Properties predicted by machine learning for known or invented materials (not calculations).

crystal & symmetry & theory & remark & result \\
\hline
CdZn15Nb8N24 & P1 & ML-HSE06 & - & ε_∞ 6.14 \\
Sr0.5Ca0.5SnO3/PbZrO3 on PbSnO3(001) & - & an ML model of a dielectric-dependent hybrid with spin–orbit coupling & this method failed a lab check & conduction band offset of the second layer with respect to the first layer 0.55 eV \\
BaSiTeO6 & P312, no. 149 & ML-HSE06 & - & predicted energy gap 5.36 eV \\
amorphous SiO2–Nb2O5–HfO2–B2O3 (57.5 mol% SiO2, 16.2 mol% Nb2O5, 22.8 mol% HfO2, 3.6 mol% B2O3) & - & ML-r²SCAN+rVV10 & a learned potential made the glass & E_form -3.03 eV/atom \\